# Values estimated by a neural network for possibly hypothetical materials (not first-principles results)

At the ML-r2SCAN on a learned potential's paths level, migration of the gallium vacancy in MoGa₄Ta (space group P6₂22) (path: the easiest) shows an activation energy for migration of 0.44 eV. At the ML-HSE06 on a learned potential's paths level, migration of the gallium vacancy in Ga₃PbTe₄ (space group Pm3̄m) (ion charge: 2, path: the easiest) shows an activation energy for migration of 0.85 eV. According to ML-r2SCAN on a learned potential's paths, migration of the scandium vacancy in Ti₂Sc₂O₇ (space group Fd3̄m) (ion charge: 3, path: the easiest) has an activation energy for migration of 1.77 eV. At the ML-r2SCAN on a learned potential's paths level, migration of the rhodium vacancy in Rh₄₉Fe₇Mn₇Ti₅ (space group Fm3̄m) (path: the easiest) shows an activation energy for migration of 1.87 eV. At the ML-r2SCAN+rVV10 on a learned potential's paths level, Cu migration by the interstitial mechanism in SrDyCuS3 (space group Cmcm) (charge: 1, path: the easiest) shows an activation energy for migration of 0.49 eV. At the ML-r2SCAN on a learned potential's paths level, diffusion of interstitial tin in V₃Sn₃Sb₃Pd₈Au₄ (space group P3m1) (path: the easiest) shows an activation energy for migration of 0.55 eV. At the ML-HSE06 on a learned potential's paths level, Ca migration by the interstitial mechanism in CaWO4 (space group I41/a) (charge: 2, path: the easiest) shows an activation energy for migration of 0.46 eV. According to ML-r2SCAN on a learned potential's paths, Ba migration by the interstitial mechanism in BaHfSi3O9 (space group P2/c) (charge: 2, path: the easiest) has an activation energy for migration of 2.67 eV. At the ML-r2SCAN on a learned potential's paths level, Au migration by the interstitial mechanism in PtCu4Au (space group Immm) (path: the easiest) shows an activation energy for migration of 0.34 eV. According to ML-r2SCAN on a learned potential's paths, Co migration by the vacancy mechanism in Co (space group P63/mmc) (path: the easiest) has an activation energy for migration of 0.76 eV. At the ML-r2SCAN on a learned potential's paths level, O migration by the vacancy mechanism in AcYO3 (space group Pnma) (charge: -2, path: the easiest) shows an activation energy for migration of 0.45 eV. At the ML-HSE06 on a learned potential's paths level, Cd migration by the vacancy mechanism in CdInPSe (space group R3m) (charge: 2, path: the easiest) shows an activation energy for migration of 1.04 eV. At the ML-r2SCAN on a learned potential's paths level, migration of the chromium vacancy in Al₃Cr (space group C2/m) (path: the easiest) shows an activation energy for migration of 1.78 eV. At the ML-HSE06 on a learned potential's paths level, C migration by the vacancy mechanism in C5H2AgN5 (space group P4mm) (charge: 3, path: the easiest) shows an activation energy for migration of 0.91 eV. According to ML-r2SCAN+rVV10 on a learned potential's paths, migration of the selenium vacancy in ScSiSe₃ (space group P3̄1m) (ion charge: -2, path: the easiest) has an activation energy for migration of 1.54 eV. At the ML-r2SCAN on a learned potential's paths level, migration of the phosphorus vacancy in GaP (space group F4̄3m) (ion charge: -3, path: the easiest) shows an activation energy for migration of 2.11 eV.